Rough figures, taken from calculations and perturbed at random

Crystal & Symmetry & System & Method & Remark & Result \\
\hline
wurtzite ZnO & P63mc & Mg substituting for Zn beside substitutional Ag on the Zn sublattice & approximate HSE06 & - & binding energy with pair and constituents neutral -0.1 eV \\
4H-SiC & - & one Ge atom in place of a host Si atom and a single Ge atom replacing Si on neighbouring sites & approximate HSE06 & - & binding energy for E_F pinned at the conduction band's bottom -0.04 eV \\
CaF2 & Fm-3m & interstitial H next to interstitial H & approximate HSE06 & - & binding energy of the neutral pair 4.31 eV \\
polar orthorhombic HfO2 & - & V_O defect in the first coordination shell of the O vacancy & approximate HSE06 & - & binding energy (positive if they attract) (Fermi level at mid-gap) 0.01 eV \\
baddeleyite (ZrO2) & - & La on Zr's site next to N on O's site & approximate HSE06 & - & fixed-charge binding energy (q = +1) 0.86 eV \\
cubic BAs & F-43m & H atom at an interstitial site beside a vacant As site & approximate HSE06 & v_As–H_i can rearrange into a lower defect; v_As(+1) can rearrange into a lower defect & defect-pair binding energy for v_As(+1) + H_i(0) → v_As–H_i(+1) 3.21 eV \\
wurtzite GaN & P63mc & nearest-neighbor pair of a F_i interstitial and F in place of one N atom & approximate HSE06 & F_i can rearrange into a lower defect & binding energy (positive if they attract) (F_N(+2) + F_i(-1) → F_N–F_i(+1)) 2.45 eV \\
β-Si3N4 & - & C on Si's site next to a vacancy of Si & approximate HSE06 & C_Si–v_Si can rearrange into a lower defect; v_Si can rearrange into a lower defect & stabilization energy of the pair in C_Si(0) + v_Si(0) → C_Si–v_Si(0) 2.37 eV \\
Hf0.5Zr0.5O2 in hafnia's polar orthorhombic form, with Hf and Zr in alternate (001) planes & - & substitutional Ta on the Hf sublattice next to interstitial O & approximate HSE06 & the host may rearrange around Ta_Hf–O_i(-7); Ta_Hf–O_i(-7) may not be converged; some electrons of Ta_Hf–O_i(-7) may be the host's own; Ta_Hf(-5) may not be converged & binding energy (attraction positive) for Ta_Hf(-5) + O_i(-2) → Ta_Hf–O_i(-7) -0.05 eV \\
bulk 2H-MoS2 & - & Se_S substitutional defect next to the V_Mo defect & approximate HSE06 & - & binding energy (positive if they attract) (Se_S(0) + v_Mo(-1) → Se_S–v_Mo(-1)) 0.06 eV \\
orthorhombic Si2N2O & - & B_Si-V_N complex & approximate HSE06 & B_Si–v_N can rearrange into a lower defect; v_N(0) can rearrange into a lower defect; v_N can rearrange into a lower defect & neutral complex dissociation energy 4.78 eV \\
quartz (SiO2) & P3221 & complex of Ga at a Si site and a Cu atom at an interstitial site & approximate HSE06 & the host may rearrange around Ga_Si–Cu_i(-2); the host may rearrange around Cu_i(-1) & binding energy for Ga_Si(-1) + Cu_i(-1) → Ga_Si–Cu_i(-2) -0.07 eV \\